Ga4O5F2 in C2/m, No. 12 was studied in ML-G0W0 with spin-orbit coupling, where its predicted bandgap energy equals 5.36 eV.

Within ML-r2SCAN+rVV10, the (10-14) surface of In3SbS3 in R3m is found to have a surface formation energy of 0.45 J/m2.

The V_{Si}× defect in LiSi8 in I4_1/amd, No. 141 (Si-rich chemical potentials) was studied in ML-r2SCAN, where its energy of formation equals 2.09 eV.

P4/mmm TiAl(001) on Fd-3m Si(110), fit 4 was studied in ML-r2SCAN+rVV10 (remark: this method failed a lab check), where its work of separation (WoS) equals 4.17 J/m2.

Within ML-HSE06 + SOC, the ZnSe/In0.3125Al0.6875P heterojunction, pseudomorphic on GaAs(001) (remark: this method failed a lab check) is found to have a valence band step from In0.3125Al0.6875P to ZnSe of -0.15 eV.

Within ML-r2SCAN, Ni69Cu19B7Al5 amorphous alloy (remark: a learned potential made the glass) is found to have a mass density (ρ) of 8.52 g/cm3.

Within ML-r2SCAN, Mn22Cu7Pd7N8 in P4/m, No. 83 is found to have a compression modulus of 139 GPa.

Ge4As2Te7(0001) (R-3m)/ZnTe(110) (F-43m) was studied in ML-r2SCAN+rVV10 (remark: this method failed a lab check), where its work of separation (WoS) equals 0.22 J/m2.